Surrogate-model predictions

Q: What does ML-HSE06 give for the O_Hf–Te_O complex in m-hafnium oxide?
A: The binding energy Eb (neutral defects, energy released on pairing) is 3.03 eV.

Task: estimate the surrogate HSE06 result for Ta on Zr's site next to interstitial Ni in monoclinic ZrO2 in P21/c.
Answer: binding energy Eb ((Ta_Zr–Ni_i)′′ formed from Ta_Zr^{×} + Ni_i′′, energy released on pairing) 0.48 eV

Q: What does ML-predicted HSE06 give for the Cr_i–Cr_i complex in θ-alumina?
A: The binding energy Eb ((Cr_i–Cr_i)^{••••} formed from Cr_i^{••} + Cr_i^{••}, energy released on pairing) is -1.24 eV.

Q: What does ML-predicted HSE06 give for the Ge_Si–Si_i complex in 4H-silicon carbide?
A: The binding energy Eb (Fermi energy at the conduction band edge, energy released on pairing) is -0.16 eV.

Q: What does estimated HSE06 give for the S_Si–Cu_i complex in Si (silicon)?
A: The binding energy Eb ((S_Si–Cu_i)^{×} formed from S_Si^{×} + Cu_i^{×}, energy released on pairing) is 1.14 eV.

Q: What does surrogate HSE06 give for the Be_In–Cu_In complex in bixbyite indium oxide?
A: The binding energy Eb (neutral defects, energy released on pairing) is 0.86 eV.

Q: What does ML-HSE06 give for the Cu_Si–Cr_i complex in α-quartz silica?
A: The binding energy Eb (Fermi energy at the conduction band edge, energy released on pairing) is 0.9 eV.

Task: estimate the surrogate HSE06 result for Lu on Ga's site next to interstitial Li in wurtzite GaN in P63mc.
Answer: binding energy Eb ((Lu_Ga–Li_i)^{•} formed from Lu_Ga^{×} + Li_i^{•}, energy released on pairing) 0.1 eV